BBiF10Sr (P2_1/c) was studied in ML-r2SCAN, where its me* equals 1.67 m₀.
Within ML-r²SCAN on a learned potential's paths, Sr vacancy hopping in NbS6Sr2Y (C2/m) (ion charge: 2, path: the easiest) is found to have a diffusion energy barrier of 1.19 eV.
a-Mg0.42Nb0.3Ta0.28O1.87 was studied in ML-r²SCAN+rVV10 (remark: a learned potential made the glass), where its mass density (ρ) equals 5.47 g/cm³.
Within ML-r²SCAN+rVV10, Hf3S8V (P4/mmm) is found to have a predicted band gap of 0.00 eV.